Estimates, from a fitted model

# ML-estimated Debye temperature [K]; ML-estimated thermal conductivity [W/(m K)]; ML-estimated bulk modulus B [GPa]
Sb7Pd3 is 226 13 95
MnN3NbTi is 628 13 232
MgCoCu4 is 341 47 123
Cr1.22Fe0.78As is 356 4.3 131
ZrAu2 is 223 10 157
Cr3MnO is 458 9 148
As2Eu0.9FeLa0.1 is 257 2.3 63
Y6S5 is 336 16 89